BiMoO4F in C2/m, no. 12, 300 K; ML-r2SCAN meta-GGA; lattice thermal conductivity (c) 1.07 W/(m K)
vanadium(II) sulfide (VS) in Cmcm, no. 63, 300 K; ML-r2SCAN meta-GGA; lattice thermal conductivity (c) 23.7 W/(m K)
Si3O3N2 in Cc, at 300 K; ML-r2SCAN meta-GGA; lattice thermal conductivity (c) 33.3 W/(m K)
Y2TlVTe3O3 in P2/c, at 300 K; ML-r2SCAN+U; lattice thermal conductivity (c) 0.54 W/(m K)
DyBS3 in Pna2_1, no. 33, 300 K; ML-r2SCAN meta-GGA; lattice thermal conductivity (c) 2.15 W/(m K)
Ba6Al2Hg3Te8O in P4/nmm, at 300 K; ML-r2SCAN+rVV10; lattice thermal conductivity (c) 0.45 W/(m K)
iron(III) oxyfluoride (FeOF) in R-3m, no. 166, 300 K; ML-r2SCAN meta-GGA; lattice thermal conductivity (c) 4.7 W/(m K)
AlSbTe3 in R3m, no. 160, 300 K; ML-r2SCAN+rVV10; lattice thermal conductivity (c) 0.65 W/(m K)
Tl3CeU2Se6 in C2/m, no. 12, 300 K; ML-r2SCAN+rVV10; lattice thermal conductivity (c) 0.66 W/(m K)
Sr8P5Cl in I-4, no. 82, 300 K; ML-r2SCAN meta-GGA; lattice thermal conductivity (c) 1.34 W/(m K)
Ho3TeO6(LaO3) in P6_3, no. 173, 300 K; ML-r2SCAN meta-GGA; lattice thermal conductivity (c) 3.24 W/(m K)
Cr5Ag3Sn5Au2S20 in P-1, at 300 K; ML-r2SCAN meta-GGA; lattice thermal conductivity (c) 1.33 W/(m K)
BaAg2GeSe3S in P1, at 300 K; ML-r2SCAN+rVV10; lattice thermal conductivity (c) 0.64 W/(m K)
Mg2FeWO6 in P2_1/c, no. 14, 300 K; ML-r2SCAN+U; lattice thermal conductivity (c) 3.43 W/(m K)
NaSr2Gd2C2O6F7 in P-1, no. 2, 300 K; ML-r2SCAN meta-GGA; lattice thermal conductivity (c) 1.30 W/(m K)
Ba2YNbO6 in P21/c, at 300 K; ML-r2SCAN meta-GGA; lattice thermal conductivity (c) 1.84 W/(m K)